Predictions of a model fitted to DFT for real and hypothetical materials:

Sn2AgLaSe4 [P2/m] | ML-r2SCAN+rVV10 | hole mass 0.305 m_e
amorphous germanium-arsenic-tellurium (23 at.% Ge, 23 at.% As and 54 at.% Te) | ML-r2SCAN+rVV10 (remark: a learned potential made the glass) | formation energy 0.08 eV/atom